Estimates, from a fitted model

ML-estimated energy gap [eV]
Y8As2S15 2.27
P-421c Ba4AgGa4.3In0.7Se12 2.12
RbSbO3 4.06
Ho2Ir5O13 (holmium iridium oxide) 0.57
Mg0.99Mn0.01O2H2 5.84
Cu2Zn0.6Ba0.4SnS4 1.59
EuGa2Br8 (europium gallium bromide) (P2/c) 3.49
LiScV2O7 (lithium scandium vanadium oxide) 2.92
F-43m Zn0.9Cd0.1S 3.42
MnRb2Cl3Br 4.63
CaTa0.76Nb3.24O11 3.63
Si0.96Ge0.04O2 8.28
SmRbSiS4 3.49
RuIH9C3 3.20
Li0.13Co0.9Sn1.1Ga0.87N3 1.73
P31c Si0.3C2.7N4 5.28
MgNd2Se4 (magnesium neodymium selenide) 2.20
Cs1.5Rb1.5BAs2 1.91
Cu6S5Cl2 1.42
Ga2Ag2SiSe6 2.33
Imma Hg3Te0.12S1.88I2 2.18
Cu1.55Ni0.45O (copper nickel oxide) 2.26
As0.17P0.83 0.17
SrY2Zr3O10 5.19